Machine-learning estimates, not calculations

{"formula": "LaAlO3", "sg": "R-3c", "case": "hafnium migration by the interstitial mechanism, rhombohedral, charge +2", "xc": "surrogate r2SCAN", "migration barrier [eV]": 1.63}